Values estimated by a neural network (not simulated directly):

According to ML-r²SCAN, Eu3GaO6 [Cmc21] has a magnitude of the hydrostatic piezoelectric coefficient dh of 0.7 pC/N.